These calculated values have been blurred a little, so none is exact.

Estimated transition level ε(+1/+2) measured down from the CBM for Si_Hf–Si_Hf in monoclinic HZO (HfZrO4) (Pc, an ordered alloy) (remark: the host may rearrange around Si_Hf–Si_Hf(+2)) (approximate HSE06): 5.0 eV.
Checked the approximate HSE06 transition level ε(-2/-1) measured down from the CBM for Li on Al's site next to Sc on Al's site in wurtzite AlN (P63mc) and got 3.73 eV.
The table lists the approximate HSE06 transition level ε(-1/0) measured down from the CBM for O_C–B_C in cubic carbon (C) (Fd-3m) as 1.8 eV.
Our approximate HSE06 estimate of the transition level ε(+3/+5) measured down from the CBM for N on O's site next to Ta on Zr's site in monoclinic ZrO2 (P21/c) is 3.53 eV.
Our approximate PBE0 estimate of the transition level ε(-2/-1) measured down from the CBM for V_O–F_O in baddeleyite (zirconia) (remark: at or just beyond a band edge in HSE06) is 0.3 eV.
Within the approximate HSE06 approximation, the transition level ε(+1/+2) measured down from the CBM for V_N–C_Ga in hexagonal gallium nitride (remark: C_Ga–v_N can rearrange into a lower defect) takes the value about 1.34 eV.
The approximate HSE06 transition level ε(0/+1) measured down from the CBM for V_Ga–F_O in beta-gallium oxide (C2/m) is 3.16 eV.
The approximate HSE06 data give the transition level ε(-2/-1) measured down from the CBM for Al on Si's site next to Mg on Si's site in α-quartz SiO2 (P3221) as about 4.66 eV.
